| formula | space group | system | theory | remark | result |
|---|---|---|---|---|---|
| tetragonal Co2Fe3TiN | P4/mmm | neutral vacant titanium site (Va_{Ti}), under titanium-rich conditions | ML-r2SCAN | - | energy of formation 3.07 eV |
| LiGaO2 | R-3m | Cu on Li's site | ML-HSE06 | further charges may be stable | (1-/0) acceptor level above the valence band 5.42 eV |
| orthorhombic In2Ca2O5 | Ima2 | neutral vacant calcium site (Va_{Ca}), under calcium-rich conditions | ML-r2SCAN | - | energy of formation 8.26 eV |
| monoclinic AlSr3NaAs2Te2 | P21/c | - | ML-r2SCANh | - | ΔHf -1.46 eV atom⁻¹ |